# Learned estimates of DFT results

Calculations on K2Rb3Na2Ag8V5O20 (I222) with ML-r2SCAN+rVV10 yield a mean electron mass of 1.49 electron masses.

With ML-HSE06 hybrid DFT, we obtain for Ta3N5 (Cmcm) an electronic permittivity of 8.5.

With ML-r2SCAN meta-GGA, we obtain for Ta6W (R-3) a shear modulus of 70 GPa.

With ML-HSE06 hybrid DFT, we obtain for the (010) surface of Li2Ni5MnO8 (Cmcm) (from the bulk band edges) an ionization potential of 5.76 eV.